Machine-learning estimates, not calculations

hexagonal ThIr5(10-10) grown on monoclinic NbAs2(20-1) / surrogate r²SCAN+rVV10 / work of separation 3.28 J/m²
rhombohedral Y2C(0001) grown on cubic RuTe2(111) / surrogate r²SCAN+rVV10 (remark: this method failed a lab check: work of separation) / work of separation 2.66 J/m²
cubic HfW2(111) grown on cubic KBr(110) / surrogate r²SCAN+rVV10 (remark: this method failed a lab check: work of separation) / work of separation 0.71 J/m²
hexagonal NbSi2(0001) grown on cubic AgBr(111) / surrogate r²SCAN+rVV10 (remark: this method failed a lab check: work of separation) / work of separation 1.36 J/m²
cubic Cu2O(110) grown on orthorhombic LaYO3(001) / surrogate r²SCAN+rVV10 / work of separation 1.76 J/m²
orthorhombic CuSe2(010) grown on tetragonal TiGa3(101) / surrogate r²SCAN+rVV10 / work of separation 1.96 J/m²
cubic YRh2(111) grown on hexagonal MoTe2(0001) / surrogate r²SCAN+rVV10 (remark: this method failed a lab check: work of separation) / work of separation 1.54 J/m²
tetragonal CrO2(100) grown on orthorhombic CaAg(010) / surrogate r²SCAN+rVV10 / work of separation 2.94 J/m²
Ba(110) bonded to WB(110) (α-MoB type) / surrogate r²SCAN+rVV10 (remark: this method has passed no lab check, and failed one on pairs that react) / work of separation 2 J/m²
Pd(001) bonded to Sn-terminated Ti2SnC(0001) (211 MAX type) / surrogate r²SCAN+rVV10 (remark: this method has passed no lab check, and failed one on pairs that react) / work of separation 3.91 J/m²
tetragonal SnO(001) grown on cubic ZnGa2O4(100) / surrogate r²SCAN+rVV10 / work of separation 0.81 J/m²
hexagonal Ni3N(0001) grown on cubic BaS(100) / surrogate r²SCAN+rVV10 (remark: this method failed a lab check: work of separation) / work of separation 1.27 J/m²
orthorhombic YSi(001) grown on hexagonal PtSn(10-11) / surrogate r²SCAN+rVV10 / work of separation 2.86 J/m²
monoclinic Co2Al9(101) grown on hexagonal AlN(0001)B / surrogate r²SCAN+rVV10 (remark: this method failed a lab check: work of separation) / work of separation 2.97 J/m²
F-43m ZnS(110) on Fm-3m BaTe(100) / surrogate r²SCAN+rVV10 / work of separation 0.38 J/m²
hexagonal Ti3Se4(10-10) grown on hexagonal SrAg5(11-21) / surrogate r²SCAN+rVV10 / work of separation 1.16 J/m²
cubic Cu(111) grown on cubic ThN(111) / surrogate r²SCAN+rVV10 / work of separation 3.18 J/m²
hexagonal BaAgP(10-10) grown on orthorhombic GeS(100) / surrogate r²SCAN+rVV10 / work of separation 0.6 J/m²
Pm-3m LaPd3(100) on C2/c Ba2ZnO3(001) / surrogate r²SCAN+rVV10 (remark: this method failed a lab check: work of separation) / work of separation 1.14 J/m²
CuPd(110) bonded to SrF2(111) (fluorite type) / surrogate r²SCAN+rVV10 (remark: this method failed a lab check: a work of adhesion's change between two substrates) / work of separation 0.58 J/m²
I4/mmm TiAl3(101) on P41212 TeO2(100) / surrogate r²SCAN+rVV10 (remark: this method failed a lab check: work of separation) / work of separation 3.07 J/m²
Pmmn Cu3Sn(021) on Pnma BeAl2O4(100) / surrogate r²SCAN+rVV10 (remark: this method failed a lab check: work of separation) / work of separation 1.43 J/m²
TiAl(101) on TaN-ended TaN(10−11) (tungsten carbide structure) / surrogate r²SCAN+rVV10 (remark: this method has passed no lab check, and failed one on pairs that react) / work of separation 3.82 J/m²
hexagonal Ti2InN(10-10) grown on cubic HoRh(100) / surrogate r²SCAN+rVV10 / work of separation 2.86 J/m²